Approximate values from a learned model for possibly hypothetical materials:

Sr2SbN3 [Cmc21], (010) surface, from the bulk band edges; ML-DFT-r2SCAN; ionization potential 3.19 eV
ZnBi2S4(100) slab [Fd-3m], from the bulk band edges; ML-DFT-r2SCAN; ionization potential 5.46 eV
GeSn2O6(112) slab [P4_2/mnm], from the bulk band edges; ML-DFT-HSE06; ionization potential 8.96 eV
VAgCs2Cl6(301) slab [C2/m], from the bulk band edges; ML-DFT-HSE06; ionization potential 6.93 eV
TiCa2TeO6(10-1) slab [P2_1/c], from the bulk band edges; ML-DFT-HSE06; ionization potential 5.50 eV
NiY2KS4(130) slab [Cmcm], from the bulk band edges; ML-DFT-r2SCAN; ionization potential 3.98 eV
V2SrK2BaO8(0001) slab [P-3], from the bulk band edges; ML-DFT-HSE06; ionization potential 6.45 eV
Be5Te4Se(114) slab [I-4m2], from the bulk band edges; ML-DFT-HSE06; ionization potential 5.66 eV
CoSr2AsO6(110) slab [Fm-3m], from the bulk band edges; ML-DFT-r2SCAN; ionization potential 6.62 eV
NiIn2PSe2 [I-4m2], (001) surface, from the bulk band edges; ML-r2SCAN+rVV10; ionization potential 5.04 eV
MoGa2O6(111) slab [P4_2/mnm], from the bulk band edges; ML-DFT-r2SCAN; ionization potential 7.47 eV
Be3TeS2(100) slab [Fdd2], from the bulk band edges; ML-r2SCAN+rVV10; ionization potential 6.02 eV
BiNiLa(110) slab [F-43m], from the bulk band edges; ML-r2SCAN+rVV10; ionization potential 3.36 eV
ZnNa2GeO4(010) slab [Pc], from the bulk band edges; ML-DFT-HSE06; ionization potential 6.91 eV
high-temperature Ba3YB3O9(11-20) slab, from the bulk band edges; ML-DFT-HSE06; ionization potential 4.78 eV
SrSb3AsF20(001) slab [P-1], from the bulk band edges; ML-DFT-HSE06; ionization potential 10.81 eV